Surrogate-model predictions

Q: What does ML-predicted r2SCAN+rVV10 give for the IrO<sub>2</sub> (100) [P4<sub>2</sub>/mnm]/NaI (110) [Fm-3m] interface (remark: this method failed a lab check: work of separation)?
A: The work of separation is 1.15 J/m².